Estimates, from a fitted model

RT ML-estimated optical dielectric constant of As3 Fe1 (Im-3, cubic): 23.8